Properties predicted by machine learning for possibly hypothetical materials.

HgCd3S4 [I-42m], Cd on S's site by ML-r2SCAN with HSE06 band edges (remark: further charges may be stable) → (−/0) level relative to the valence band maximum 1.98 eV
Zn2CdMg2Se5 [Imm2], Zn-site vacancy by ML-r2SCAN with HSE06 band edges (remark: further charges may be stable) → (−/0) level relative to the valence band maximum 0.92 eV